Surrogate-model predictions

[ML-HSE06] silicon, interstitial F next to interstitial K: pair binding energy (F_i(-1) + K_i(+1) → F_i–K_i(0)) = 0.86 eV
[surrogate HSE06] wurtzite ZnO in P63mc, B on Zn's site next to a vacancy of Zn: association energy for B_Zn(+1) + v_Zn(-1) → B_Zn–v_Zn(0) = 1.09 eV
[ML-predicted HSE06] zinc-blende GaAs, Si on Ga's site next to Te on As's site: energy lowering upon pairing, Si_Ga(+1) + Te_As(+1) → Si_Ga–Te_As(+2) = -0.51 eV
[ML-predicted HSE06] α-quartz SiO2, nearest-neighbor pair of interstitial oxygen and iron on the silicon site: neutral binding energy = 1.6 eV
[estimated HSE06] fluorite CaF2, complex of a Ga_Ca substitution and substitutional Ge on the Ca sublattice: stabilization energy of the pair in Ga_Ca(-1) + Ge_Ca(0) → Ga_Ca–Ge_Ca(-1) = 1.18 eV
[ML-predicted HSE06] sinoite (Si2N2O), complex of As on the O site and a Mn atom occupying a Si site: defect-pair binding energy for As_O(0) + Mn_Si(-1) → As_O–Mn_Si(-1) = 1.07 eV
[estimated HSE06] α-Al2O3, Si_Al-Ta_Al pair: binding energy (attraction positive) for Si_Al(+1) + Ta_Al(-1) → Si_Al–Ta_Al(0) = 1.59 eV
[ML-predicted HSE06] 4H-SiC, Bi at a site normally held by C as a nearest neighbour of substitutional Cd on the Si site: complex binding energy for total charge 0 = 1.73 eV
[ML-HSE06] HfO2 in Pca21, As on O's site next to Na on Hf's site: binding energy (positive if they attract) (As_O(0) + Na_Hf(-3) → As_O–Na_Hf(-3)) = 0.58 eV
[ML-estimated HSE06] wurtzite GaN, W_Ga substitution beside chlorine in place of one nitrogen atom: pair binding energy at total charge 0 = 0.94 eV
[ML-estimated HSE06] wurtzite AlN in P63mc, As on N's site next to Si on Al's site: binding energy when E_F lies at the valence band's top = -1.23 eV
[ML-predicted HSE06] cubic Y2O3 in Ia-3, complex of a copper atom occupying an yttrium site and germanium at an yttrium site: binding energy (positive if they attract) (Cu_Y(-2) + Ge_Y(-1) → Cu_Y–Ge_Y(-3)) = 0.07 eV